Ca0.2Fe0.8O (Fm-3m, #225)'s ML-estimated lattice parameter a is 4.737 Å.